Estimates for ideal, clean interfaces

With ML-predicted r2SCAN+rVV10, we obtain for yttrium sesquicarbide (100) grown on Nb₃Au(100) a W_sep of 2.6 J m⁻².

With ML-predicted r2SCAN+rVV10, we obtain for Nb₂Se₃(101̄) grown on zirconium disilicide (010) a W_sep of 1.8 J m⁻².

Calculations on cobalt monogermanide (100) grown on gallium phosphate (101̄0) with ML-predicted r2SCAN+rVV10 (remark: this method failed a lab check: work of separation) yield a W_sep of 0.9 J m⁻².

With ML-predicted r2SCAN+rVV10, we obtain for MgPd(111) grown on titanium digermanide (111) a W_sep of 2.7 J m⁻².

With ML-predicted r2SCAN+rVV10, we obtain for tetrapalladium sulfide (100) grown on TcP₃(100) (remark: this method failed a lab check: work of separation) a W_sep of 3.2 J m⁻².

With ML-predicted r2SCAN+rVV10, we obtain for Pm-3m KZnF3(110) on F-43m AgI(110) a W_sep of 0.3 J m⁻².

Calculations on Be(0001) on YVO4(100) (zircon structure) with ML-predicted r2SCAN+rVV10 (remark: this method failed a lab check: a work of adhesion's change between two substrates) yield a W_sep of 0.7 J m⁻².

With ML-predicted r2SCAN+rVV10, we obtain for copper dialuminide (101) grown on tricalcium tungstate (101̄) (remark: this method failed a lab check: work of separation) a W_sep of 1.6 J m⁻².

Calculations on molybdenum digermanide (001) grown on thallium(I) oxide (0001) with ML-predicted r2SCAN+rVV10 (remark: this method failed a lab check: work of separation) yield a W_sep of 1.1 J m⁻².

With ML-predicted r2SCAN+rVV10, we obtain for Pnma LaLuO3(001) on F-43m ScNiSb(110) a W_sep of 2.1 J m⁻².

Calculations on indium tantalate (111̄) grown on cadmium diphosphide (100) with ML-predicted r2SCAN+rVV10 yield a W_sep of 0.5 J m⁻².

With ML-predicted r2SCAN+rVV10, we obtain for Pd₃Sn(110) grown on AuZn(110) a W_sep of 3 J m⁻².

Calculations on cobalt aluminate (100) grown on lanthanum oxyfluoride (001) with ML-predicted r2SCAN+rVV10 yield a W_sep of 2.8 J m⁻².

Calculations on lithium(111) grown on tantalum(110) with ML-predicted r2SCAN+rVV10 yield a W_sep of 2 J m⁻².

With ML-predicted r2SCAN+rVV10, we obtain for terbium arsenide (100) grown on indium antimonide (100) (remark: this method failed a lab check: work of separation) a W_sep of 0.7 J m⁻².

Calculations on beryllium(101̄0) grown on BeO₂H₂(001) with ML-predicted r2SCAN+rVV10 (remark: this method failed a lab check: work of separation) yield a W_sep of 0.8 J m⁻².

Calculations on copper indium diselenide (103) grown on barium stannate (110) with ML-predicted r2SCAN+rVV10 yield a W_sep of 1 J m⁻².

With ML-predicted r2SCAN+rVV10, we obtain for nickel monoboride (010) grown on Pd₂B(010) a W_sep of 3 J m⁻².

With ML-predicted r2SCAN+rVV10, we obtain for HoTl(110) grown on AlB2-type yttrium disilicide (101̄0) a W_sep of 1.8 J m⁻².

Calculations on the potassium chloride (110)–gold(001) interface with ML-predicted r2SCAN+rVV10 (remark: this method failed a lab check: a work of adhesion's change between two substrates) yield a W_sep of 0.5 J m⁻².

Calculations on SrBi₂O₄(100) grown on tetragonal barium titanate (210) with ML-predicted r2SCAN+rVV10 yield a W_sep of 0.7 J m⁻².

With ML-predicted r2SCAN+rVV10, we obtain for thulium oxide (110) grown on cubic carbon(100) a W_sep of 2.1 J m⁻².

With ML-predicted r2SCAN+rVV10, we obtain for ZrRu(100) grown on silicon(110) (remark: this method failed a lab check: work of separation) a W_sep of 5 J m⁻².

Calculations on ruthenium dioxide (100) grown on lanthanum gallate (001) with ML-predicted r2SCAN+rVV10 (remark: this method failed a lab check: work of separation) yield a W_sep of 2.4 J m⁻².

With ML-predicted r2SCAN+rVV10, we obtain for fcc cobalt(111) grown on sodium peroxide (101̄0) (remark: this method failed a lab check: work of separation) a W_sep of 2.8 J m⁻².

With ML-predicted r2SCAN+rVV10, we obtain for Fm-3m PaAs(100) on Immm Nb3B4(001) a W_sep of 2.9 J m⁻².

With ML-predicted r2SCAN+rVV10, we obtain for P63/m Ti3Se4(10-10) on Pmmn Cu3Al(100) a W_sep of 1.4 J m⁻².

Calculations on the tungsten monoboride (112)–ruthenium(0001) interface with ML-predicted r2SCAN+rVV10 (remark: this method has passed no lab check, and failed one on pairs that react) yield a W_sep of 4.8 J m⁻².

Calculations on P63/mmc Ru(0001) on I-42m Cu2CdGeTe4(103) with ML-predicted r2SCAN+rVV10 (remark: this method failed a lab check: work of separation) yield a W_sep of 2.5 J m⁻².

With ML-predicted r2SCAN+rVV10, we obtain for NdZn(110) grown on disilicon dinitride oxide (110) (remark: this method failed a lab check: work of separation) a W_sep of 2.2 J m⁻².

Calculations on I4/mcm Mo5Si3(100) on Pnma Ni2Si(001) with ML-predicted r2SCAN+rVV10 yield a W_sep of 4.1 J m⁻².

Calculations on δ-NbN(100) grown on copper tantalum selenide (110) with ML-predicted r2SCAN+rVV10 (remark: this method failed a lab check: work of separation) yield a W_sep of 0.9 J m⁻².